At the ML-HSE06 level, Ra5SeTe4 (Immm) shows a predicted band-gap energy of 2.56 eV.

At the ML-HSE06 level, sodium tetrafluoroferrate (Pnma) shows a predicted band-gap energy of 4.88 eV.